| Formula | Method | Remark | Work of separation W_sep [J/m2] |
|---|---|---|---|
| Sn(100) on AlF3(01−12) (rhombohedral trifluoride structure) | ML-r2SCAN+rVV10 | this method failed a lab check | 0.28 |
| film of Ni(111) on orthorhombic perovskite-structured LaInO3(001) | ML-r2SCAN+rVV10 | this method failed a lab check | 1.85 |
| film of Pt(111) on lithiophosphate-structured Li3PO4(110) | ML-r2SCAN+rVV10 | this method failed a lab check | 0.65 |
| CuAu(101) on Al2SiO5(101) (andalusite structure) | ML-r2SCAN+rVV10 | this method failed a lab check | 0.66 |
| Bi(0001) on SnO2(110) (rutile structure) | ML-r2SCAN+rVV10 | this method failed a lab check | 0.71 |
| film of Na(110) on SiC(11−20) (4H type) | ML-r2SCAN+rVV10 | this method failed a lab check | 1.28 |
| NiAl(110) on Y2SiO5(001) (X2 oxyorthosilicate structure) | ML-r2SCAN+rVV10 | this method failed a lab check | 1.10 |
| Al3Sc(111) on Ni2B(112) (CuAl2 structure) | ML-r2SCAN+rVV10 | this method failed a lab check | 3.67 |
| film of Ta(110) on scheelite-structured PbWO4(101) | ML-r2SCAN+rVV10 | this method failed a lab check | 1.48 |
| film of TiAl(101) on wurtzite-structured AlN(10−10) | ML-r2SCAN+rVV10 | this method failed a lab check | 2.56 |
| film of Pt(111) on FeB-structured TiB(210) | ML-r2SCAN+rVV10 | this method failed a lab check | 5.04 |
| film of Sb(0001) on B-type pentoxide-structured Ta2O5(111) | ML-r2SCAN+rVV10 | this method failed a lab check | 0.29 |
| film of Pd(001) on N-terminated ε-Fe2N-structured Ta2N(11−21) | ML-r2SCAN+rVV10 | this method failed a lab check | 3.17 |
| Re(0001) on O-ended PtCoO2(01−11) (delafossite structure) | ML-r2SCAN+rVV10 | this method failed a lab check | 3.14 |
| Re(0001) on LaAlO3(11−20) (rhombohedral perovskite structure) | ML-r2SCAN+rVV10 | this method failed a lab check | 1.50 |
| film of Ga(010) on molybdenum disilicide-structured MoSi2(110) | ML-r2SCAN+rVV10 | this method failed a lab check | 2.31 |
| Rh(111) on TiO2-ended BaTiO3(001) (cubic perovskite structure) | ML-r2SCAN+rVV10 | this method failed a lab check | 1.86 |
| film of Pb(001) on matlockite-structured LaOCl(001) | ML-r2SCAN+rVV10 | this method failed a lab check | 0.25 |
| film of Pt(001) on Ta-terminated TaN(10−11) (tungsten carbide type) | ML-r2SCAN+rVV10 | this method failed a lab check | 5.63 |
| film of Sr(001) on cubic perovskite-structured KTaO3(110) | ML-r2SCAN+rVV10 | this method failed a lab check | 1.38 |
| film of CoAl(110) on MnP-structured NiSi(210) | ML-r2SCAN+rVV10 | this method failed a lab check | 3.28 |
| Ca(001) on BiOCl(001) (matlockite structure) | ML-r2SCAN+rVV10 | this method failed a lab check | 1.19 |
| film of Cu(001) on CrB-structured VB(101) | ML-r2SCAN+rVV10 | this method failed a lab check | 3.66 |
| film of Mo(110) on rock salt-structured KCl(001) | ML-r2SCAN+rVV10 | this method failed a lab check | 0.43 |
| AgMg(110) on Sn-ended Zr2SnC(0001) (211 MAX structure) | ML-r2SCAN+rVV10 | this method failed a lab check | 1.94 |
| film of Cu(001) on zircon-structured ScPO4(100) | ML-r2SCAN+rVV10 | this method failed a lab check | 0.70 |
| Cr(110) on BaO(110) (rock salt structure) | ML-r2SCAN+rVV10 | this method failed a lab check | 1.68 |
| film of Cu3Au(111) on lithium niobate-structured LiTaO3(10−10) | ML-r2SCAN+rVV10 | this method failed a lab check | 0.84 |
| film of Cu3Au(111) on TiSi-terminated Mn5Si3-structured Ti5Si3(10−11) | ML-r2SCAN+rVV10 | this method failed a lab check | 3.03 |
| film of Sn(100) on W5Si3-structured W5Si3(101) | ML-r2SCAN+rVV10 | this method failed a lab check | 2.25 |
| film of Cd(0001) on rock salt-structured TaC(001) | ML-r2SCAN+rVV10 | this method failed a lab check | 1.12 |
| film of Zn(0001) on calcite-structured MgCO3(10−14) | ML-r2SCAN+rVV10 | this method failed a lab check | 0.36 |